Estimates for ideal, clean interfaces

With ML-r2SCAN+rVV10, we obtain for the NbIr(100) (P4/mmm)/Nb5B6(010) (Cmmm) interface a work of separation per unit area of 5.1 J/m^2.